Compound, Space group, Functional, (ρλ)_max (worst transport axis) [×10⁻¹⁶ Ω m²]
tetragonal CuNiMgAs₂, I4̄m2, ML-r²SCAN, 15.7